Machine-learning estimates, not calculations

P63/mmc Hf(0001) on P63/mmc Lu(0001) was studied in surrogate r2SCAN+rVV10, where its work of separation equals 3.3 J/m².
Within surrogate r2SCAN+rVV10, Fm-3m Ir(111) on P63/mmc La(0001) is found to have a work of separation of 4.4 J/m².
a Tl(0001)/LaAlO₃(101̄0) stack was studied in surrogate r2SCAN+rVV10 (remark: this method failed a lab check: a work of adhesion's change between two substrates), where its work of separation equals 0.5 J/m².
α-Ga(001)/tetragonal CuAu(001) was studied in surrogate r2SCAN+rVV10, where its work of separation equals 2.5 J/m².
Within surrogate r2SCAN+rVV10, Im-3m V(111) on P21/c TaON(100) (remark: this method failed a lab check: work of separation) is found to have a work of separation of 3 J/m².
Within surrogate r2SCAN+rVV10, rutile RuO₂(101)/L12 ThRh₃(110) is found to have a work of separation of 3.3 J/m².
Within surrogate r2SCAN+rVV10, cubic TiW(100) [bcc (100)]/zinc-blende ZnTe(100) (remark: this method failed a lab check: work of separation) is found to have a work of separation of 2.2 J/m².
orthorhombic Ba₂ZnBi₂(110)/rhombohedral Ba₂NF(0001) was studied in surrogate r2SCAN+rVV10, where its work of separation equals 0.7 J/m².